Neural-network predictions for real and hypothetical materials (not first-principles results).

When N2NiZr2 in P4mm is calculated with ML-DFT-r2SCAN, the shear modulus is 132 GPa.